Machine-learning estimates, not calculations

surrogate HSE06 predicts that a nearest-neighbor pair of a K_i interstitial and interstitial C in 4H-SiC (remark: shallow levels aren't counted) has a transition level above valence band (+2/+1) of 0.94 eV.
ML-r2SCAN predicts that the +4 state of interstitial Hf in AlN (space group P63mc) (wurtzite) has a hopping barrier for long-range diffusion of 1.86 eV.
ML-estimated HSE06 gives the nearest-neighbour configuration of a single Li atom replacing Ga and one Y atom in place of a host Ga atom in β-Ga2O3 an association energy for Li_Ga(-1) + Y_Ga(0) → Li_Ga–Y_Ga(-1) of 0.33 eV.